Formula, Symmetry, Theory, Result
tetragonal Yb3Si2Ge, "P4/mmm, No. 123", ML-r²SCAN, estimated band-gap energy 0.00 eV
tetragonal YbPdSn, "P4mm, No. 99", ML-r²SCAN, shear modulus 26.3 GPa